amorphous Co73P27 oxide by ML-r2SCAN meta-GGA (remark: a learned potential made the glass) → total dielectric constant (electronic + ionic) 10
amorphous Sb12As25C13Se50 by ML-r2SCAN+D3 (remark: a learned potential made the glass) → energy of formation (E_form) -0.1 eV per atom
Na₂SiTe₄ (space group P2₁/c, monoclinic) by ML-HSEsol → estimated energy band gap 1.9 eV
Ti₂Cu₃/4H-SiC(0001) interface by ML-r2SCAN with HSE06 band edges (remark: this method failed a lab check) → electron barrier height 1.2 eV